| Crystal | Symmetry | Functional | Electron DOS mass m_de [m_0] |
|---|---|---|---|
| Rb2NaGaP2 | #72 | ML-r²SCAN+rVV10 | 0.67 |